Estimates for ideal, clean interfaces

When Fm-3m LaH2(111) on P4/nmm HfSiS(001) is calculated with ML-r²SCAN+rVV10, the interface separation energy is 1.23 J/m^2.
We ran ML-r²SCAN+rVV10 on ZrTe(10-11)/YB4(100) and found that its interface separation energy is 2.47 J/m^2.